Approximate values: calculated results with some random noise added.

The approximate r2SCAN lowest energy found relative to the nearest pair (charge 0, 5.07 Å apart) for Al on Zn's site next to P on Te's site in ZnTe (F-43m) is about 0.25 eV.
For the C–vacancy pair (V_Si–C_Si) in elemental silicon-I, approximate r2SCAN gives the lowest energy found relative to the nearest pair (charge 0, 3.85 Å apart) as 0.25 eV.
Property: lowest energy found relative to the nearest pair (charge 0, 4.36 Å apart); system: the Si-Si pair (Si_C–Si_C) in 4H-carborundum; approximate r2SCAN value: 0.0 eV.
For the F-Al pair (F_O–Al_Mg) in rock-salt magnesium monoxide, the lowest energy found relative to the nearest pair (charge +2, 3.64 Å apart) at the approximate r2SCAN level of theory is -0.46 eV.
For the lowest energy found relative to the nearest pair (charge +2, 4.77 Å apart) for the F-Cl pair (F_S–Cl_S) in molybdenite (moly disulfide) (No. 194) (remark: Cl_S–F_S(+2) has its parts in two layers), the approximate r2SCAN value is -0.05 eV.
